Estimates from a network trained on simulations for possibly hypothetical materials.

crystal & space group & system & functional & remark & result \\
\hline
cubic Zr3TaN4 & Pm-3m & - & ML-PBEsol + SOC & - & room-temperature resistivity 17 micro-ohm cm \\
melt-quenched amorphous Si0.54Ta0.31Y0.15OxNy (N/(N+O) = 0.29) & - & - & an ML model of a learned potential & - & volumetric mass density 4.8 g/cc \\
melt-quenched amorphous S42Ge24As22Sb8Se4 & - & - & ML-r²SCAN+D3 & a learned potential made the glass & formation energy per atom (ΔE_f) -0.1 eV atom⁻¹ \\
V & Pm-3n & dilute Al solute & ML-DFT-r2SCAN & - & heat of solution ΔH_sol from the pure element -0.7 eV \\
orthorhombic Co2NiPt6 & Fmmm & - & ML-DFT-r2SCAN & - & compression modulus 241 GPa \\
orthorhombic LaPdPtCu & Pmmm & - & ML-DFT-r2SCAN & - & modulus of elasticity in shear 36 GPa \\
monoclinic Sr3Ga2N4 & C2/c & - & ML-DFT-r2SCAN & - & hole effective mass 1.1 m₀ \\
tetragonal La2Pt4InSn3 & P-4m2 & - & ML-DFT-r2SCAN & - & compression modulus 116 GPa \\